* monoclinic Pb2H3KN10O3 (space group No. 14): ML-r2SCAN+rVV10 electron effective mass 1.65 m₀
* rhombohedral TlRbN6O8 (space group No. 146): ML-DFT (r2SCAN) electron effective mass 9.1 m₀
* monoclinic ZrOGeH6 (space group No. 14): ML-r2SCAN+rVV10 electron effective mass 1.12 m₀
* monoclinic TlN2H6Br (space group No. 6): ML-r2SCAN+rVV10 electron effective mass 0.66 m₀
* C12H34Cl6O14Tb2 (space group P-1): ML-r2SCAN+rVV10 electron effective mass 4.1 m₀
* trigonal Bi3Zn9Al5Te6S15 (space group No. 156): ML-DFT (r2SCAN) electron effective mass 0.45 m₀
* C6H10O5 (space group P-1): ML-r2SCAN+rVV10 electron effective mass 6.0 m₀
* rhombohedral Bi6SeO12 (space group No. 148): ML-DFT (r2SCAN) electron effective mass 1.30 m₀
* monoclinic C5H13BrP2O2 (space group No. 4): ML-r2SCAN+rVV10 electron effective mass 2.60 m₀
* triclinic C15H11Br2CuN2O (space group No. 2): ML-r2SCAN+rVV10 electron effective mass 6.0 m₀
* sodalite (Al3Na4Si3O12Cl): ML-DFT (r2SCAN) electron effective mass 0.50 m₀
* triclinic V2Ti4WO10 (space group No. 1): ML-r2SCAN+U electron effective mass 8.1 m₀
* cubic cadmium aluminate (space group No. 227): ML-HSE06 with spin-orbit coupling where it matters electron effective mass 0.35 m₀
* Li3Be2O5 (space group P-1): ML-r2SCAN+U electron effective mass 2.8 m₀
* triclinic Pr8C2Se3S4N6 (space group No. 2): ML-r2SCAN+rVV10 electron effective mass 1.34 m₀
* triclinic C14H14BrNO3 (space group No. 2): ML-r2SCAN+rVV10 electron effective mass 7.7 m₀
* trigonal Hf2Ca5O9 (space group No. 150): ML-DFT (r2SCAN) electron effective mass 0.90 m₀
* rhombohedral LaMg4O10Al3 (space group No. 166): ML-r2SCAN+U electron effective mass 0.47 m₀
* triclinic V3Ag3Te3MoRu2O24 (space group No. 2): ML-DFT (r2SCAN) electron effective mass 7.6 m₀
* trigonal Li2B2NpO6 (space group No. 147): ML-r2SCAN+rVV10 electron effective mass 10.9 m₀
* tetragonal NbNdNaKO5 (space group No. 129): ML-DFT (r2SCAN) electron effective mass 0.90 m₀
* trigonal Ta2TbCs2RbO8 (space group No. 164): ML-DFT (r2SCAN) electron effective mass 0.59 m₀
* cubic TaMgLaSrO6 (space group No. 216): ML-DFT (r2SCAN) electron effective mass 1.48 m₀
* Cs2Rb3Cl5 (space group I4/mmm): ML-r2SCAN+rVV10 electron effective mass 0.44 m₀